| Crystal | Symmetry | Method | Highest infrared intensity among the vibrational modes [km/mol] |
|---|---|---|---|
| Ba<sub>3</sub>SrCa<sub>2</sub>Te<sub>2</sub>O<sub>12</sub> | R3m | ML-r2SCAN meta-GGA | 2447 |
| BaMgH3F | P4mm | ML-r2SCAN and HSE06 | 2972 |
| GdNb<sub>3</sub>(PO<sub>4</sub>)<sub>6</sub> | P1 | ML-r2SCAN meta-GGA | 7082 |
| Nb2Co2AlBi | I-42d | ML-r2SCAN meta-GGA | 1845 |
| CeFe4P12 | Im-3 | ML-r2SCAN meta-GGA | 8159 |
| Fr<sub>2</sub>GeF<sub>6</sub> | P-3m1 | ML-r2SCAN and HSE06 | 777 |
| C<sub>10</sub>H<sub>6</sub>Cl<sub>6</sub>CuN<sub>2</sub> | C2/c | ML-r2SCAN+rVV10 and r2SCAN | 801 |
| NiMnSc2O6 | P21/c | ML-r2SCAN+U and HSE06 | 1343 |
| KDy(CO<sub>3</sub>)<sub>2</sub> | C2/c | ML-r2SCAN meta-GGA | 3067 |
| Rb<sub>2</sub>NaInF<sub>6</sub> | Fm-3m | ML-r2SCAN+U and HSE06 | 650 |
| GaNbO4 | Pnc2 | ML-r2SCAN meta-GGA | 1259 |
| Li2MgGeTe4 | P-1 | ML-r2SCAN+rVV10 and r2SCAN | 404 |